These calculated values have been blurred a little, so none is exact

approximate HSE06 predicts that B on Ga's site next to N on As's site in zinc-blende GaAs (remark: B_Ga–N_As(-2) has rearranged away from the named sites) has a transition level above valence band (0/-2) of 1.02 eV.